{"formula": "C3HI2NS", "sg": "P2_1/c, No. 14", "case": "H_N defect", "xc": "ML-hybrid DFT (HSE06)", "remark": "further charges may be stable", "transition level ε(1+/0) measured from the VBM [eV]": 0.57}